Machine-learning estimates, not calculations

According to estimated r2SCAN+rVV10, Pt3Te4 (0001) deposited on ZnSe (110) (remark: this method failed a lab check: work of separation) has a separation work of 0.3 J/m^2.
According to estimated r2SCAN+rVV10, TaO2 (100) deposited on ZrAl3 (001) has a separation work of 2 J/m^2.
At the estimated r2SCAN+rVV10 level, β-W (110) deposited on LiOH (001) (remark: this method failed a lab check: work of separation) shows a separation work of 0.7 J/m^2.
According to estimated r2SCAN+rVV10, Ir (100) deposited on MnIr (110) has a separation work of 5.7 J/m^2.
At the estimated r2SCAN+rVV10 level, V3S (110) deposited on MoP (10-10) shows a separation work of 3.6 J/m^2.
At the estimated r2SCAN+rVV10 level, Pm-3m NiAl(111) on P63/mmc NiAs(10-11) shows a separation work of 3.1 J/m^2.
At the estimated r2SCAN+rVV10 level, YbHg (100) deposited on TaGe2 (10-11) shows a separation work of 2.8 J/m^2.
According to estimated r2SCAN+rVV10, Ni3Sn4 (100) deposited on TiSi2 (010) (Cmcm) has a separation work of 3 J/m^2.
At the estimated r2SCAN+rVV10 level, V2C (110) deposited on Pd16S7 (110) shows a separation work of 4.7 J/m^2.
At the estimated r2SCAN+rVV10 level, AuBr (001) deposited on rhombohedral BaTiO3 (11-20) shows a separation work of 0.3 J/m^2.
According to estimated r2SCAN+rVV10, Rb2Se (111) deposited on Ba3As2O8 (0001) has a separation work of 0.8 J/m^2.
At the estimated r2SCAN+rVV10 level, Nb2B3 (010) deposited on BeS (110) (remark: this method failed a lab check: work of separation) shows a separation work of 1.8 J/m^2.
At the estimated r2SCAN+rVV10 level, R3m RbIO3(11-20) on P21/m ZrSe3(001) shows a separation work of 0.2 J/m^2.
At the estimated r2SCAN+rVV10 level, TiSi2 (001) (Fddd) deposited on FeAl3Si2 (110) shows a separation work of 2.8 J/m^2.
At the estimated r2SCAN+rVV10 level, Nd (0001) deposited on YPtSb (110) (remark: this method failed a lab check: work of separation) shows a separation work of 2.1 J/m^2.
At the estimated r2SCAN+rVV10 level, NiGe (101) deposited on Ta2Ni (110) shows a separation work of 4.4 J/m^2.
At the estimated r2SCAN+rVV10 level, ScB2 (0001) deposited on Ge (111) (remark: this method failed a lab check: work of separation) shows a separation work of 2.9 J/m^2.
At the estimated r2SCAN+rVV10 level, ScPd3 (100) deposited on NbAs2 (20-1) shows a separation work of 2.8 J/m^2.
According to estimated r2SCAN+rVV10, Fm-3m ThN(111) on P63/mmc Mg(10-10) has a separation work of 1.8 J/m^2.
According to estimated r2SCAN+rVV10, P63/mmc Ti(10-11) on Pm-3m NdB6(111) has a separation work of 3.7 J/m^2.
At the estimated r2SCAN+rVV10 level, Ca3SnO (110) deposited on Ba3Nb2O8 (01-12) shows a separation work of 0.7 J/m^2.
At the estimated r2SCAN+rVV10 level, Ta4N5 (001) deposited on HgCdTe2 (001) [zincblende (100)] (remark: this method failed a lab check: work of separation) shows a separation work of 1.1 J/m^2.
According to estimated r2SCAN+rVV10, Co2FeGa (111) deposited on CdF2 (111) (remark: this method failed a lab check: work of separation) has a separation work of 1.4 J/m^2.
At the estimated r2SCAN+rVV10 level, ZrGe2 (001) deposited on HfGeO4 (103) (remark: this method failed a lab check: work of separation) shows a separation work of 1.7 J/m^2.